Properties predicted by machine learning for real and hypothetical materials.

tetragonal Hf$_{3}$MoRu$_{2}$ [P4/mmm]
functional: ML-r²SCAN
modulus of rigidity: 86 GPa

cubic N$_{4}$SrTi$_{3}$ [Pm$\bar{3}$m]
functional: ML-r2SCAN+rVV10
modulus of rigidity: 148 GPa

orthorhombic MoO$_{8}$Sc$_{7}$ [Cmmm]
functional: ML-PBEsol
modulus of rigidity: 104 GPa

orthorhombic Pd$_{5}$Ta [Cmmm]
functional: ML-r²SCAN
modulus of rigidity: 81 GPa